{"formula": "Ca₄Sb₂O(001)/Ca₂ZnN₂(001) interface, lattice match 3", "xc": "ML-r²SCAN+rVV10 with HSE06 band edges", "VBM of Ca₄Sb₂O relative to Ca₂ZnN₂ [eV]": 0.69}